Estimated by a model fitted to DFT

ML-predicted hybrid DFT (HSE06) predicts that the Cu interstitial neighboring a vanadium substitutional on Si in 4H-carborundum (remark: shallow levels aren't counted) has an E(+1/0) - E_VBM of 1.38 eV.
surrogate HSE06 predicts that the Ag_B-C_i pair in h-BN (space group P63/mmc) (remark: shallow levels aren't counted) has a transition level above valence band (+1/0) of 1.54 eV.
ML-estimated HSE06 predicts that Hf on La's site next to interstitial Cr in rhombohedral LaAlO3 (remark: shallow levels aren't counted) has a transition level above valence band (+1/0) of 4.63 eV.
estimated HSE06 predicts that the Ga_i defect immediately neighbouring the O_N substitutional defect in wurtzite GaN (space group P63mc) (remark: shallow levels aren't counted) has a +4/+2 charge-state transition energy above the VBM of 1.2 eV.
ML-HSE06 gives the first-neighbour pair formed by interstitial Mn and one Se atom in place of a host Si atom in diamond cubic Si (remark: shallow levels aren't counted) an energy of the +1/0 transition above the valence band top of 1.05 eV.
ML-HSE06 predicts that N on O's site next to a vacancy of Hf in monoclinic HfO2 (remark: shallow levels aren't counted) has a thermodynamic charge transition level (+3/+1) from the valence band of 1.93 eV.
surrogate HSE06 gives a vacancy on the O sublattice immediately neighbouring Cd on the Ga sublattice in crystalline InGaZnO4, with Ga and Zn ordered in rows (remark: shallow levels aren't counted) an energy of the +1/-1 transition above the valence band top of 2.71 eV.
ML-estimated HSE06 gives N replacing an O atom paired with a Na atom at an interstitial site in anatase TiO2 (remark: shallow levels aren't counted) a ε(+6/0) referenced to the valence band edge of 2.05 eV.
ML-DFT-HSE06 gives the complex formed by a substitutional arsenic dopant and a vanadium interstitial defect in diamond (C) (remark: shallow levels aren't counted) a transition level ε(0/-1) measured from the VBM of 5.17 eV.
ML-estimated HSE06 predicts that the Sb_Ga-Fe_i complex in zinc-blende GaP (remark: shallow levels aren't counted) has a transition level for +2/0 relative to the VBM of 1.17 eV.
ML-HSE06 gives a nearest-neighbor pair of an extra, interstitial Na atom and a C atom at an interstitial site in zinc-blende CdTe (remark: shallow levels aren't counted) a transition level above valence band (+3/+1) of 0.11 eV.
surrogate HSE06 gives zirconium on the silicon site paired with an extra, interstitial sodium atom in orthorhombic Si2N2O (remark: shallow levels aren't counted) a 0/-1 level, VBM-referenced of 4.74 eV.
ML-estimated HSE06 predicts that the nearest-neighbour configuration of C substituting for O and interstitial N in wurtzite BeO (remark: shallow levels aren't counted) has a ε(-1/-3) − E_V of 6.18 eV.
ML-estimated HSE06 gives an In_Zr substitution paired with a H_i interstitial in monoclinic ZrO2 (remark: shallow levels aren't counted) a transition level above valence band (+1/0) of 0.38 eV.
ML-estimated HSE06 gives C on the O site paired with an extra, interstitial Li atom in α-quartz SiO2 (remark: shallow levels aren't counted) a location of ε(+1/0) above the valence band edge of 3.28 eV.
ML-predicted HSE06 gives the nearest-neighbour pair of C occupying one N site and one Nb atom in place of a host Si atom in β-Si3N4 (space group P63/m) (remark: shallow levels aren't counted) a position of the +1/0 level above the VBM of 0.72 eV.
ML-predicted HSE06 gives a Zn_Y substitution beside a chlorine atom occupying an oxygen site in C-type Y2O3 (remark: shallow levels aren't counted) a E(+4/+2) − E_VBM of 0.33 eV.
ML-predicted HSE06 gives N replacing an O atom beside substitutional C on the O sublattice in θ-Al2O3 (remark: shallow levels aren't counted) a ε(0/-1) − E_V of 3.56 eV.
ML-predicted HSE06 gives the Mn interstitial paired with an extra Be atom between lattice sites at nearest-neighbour distance in cubic GaAs (remark: shallow levels aren't counted) an energy of the +2/+1 transition above the valence band top of 0.68 eV.
ML-HSE06 predicts that the Cu_In-Cl_i complex in bixbyite In2O3 (remark: shallow levels aren't counted) has a thermodynamic +2/+1 level above the valence band of 0.13 eV.
ML-predicted HSE06 predicts that Be occupying one Al site and one Co atom in an interstitial position on neighbouring sites in wurtzite AlN (remark: shallow levels aren't counted) has an energy of the +2/+1 transition above the valence band top of 0.86 eV.
ML-estimated HSE06 predicts that Na on Zn's site next to interstitial Fe in wurtzite ZnO (space group P63mc) (remark: shallow levels aren't counted) has a +1/0 thermodynamic level (from VBM) of 1.89 eV.
ML-HSE06 predicts that the Fe_Cu-V_Cu complex in Cu2O (space group Pn-3m) (remark: shallow levels aren't counted) has a transition level for 0/-1 relative to the VBM of 1.78 eV.
ML-HSE06 predicts that Si at a Sr site beside Na at a Sr site in tetragonal SrTiO3 (space group I4/mcm) (remark: shallow levels aren't counted) has a thermodynamic charge transition level (+1/-1) from the valence band of 3.07 eV.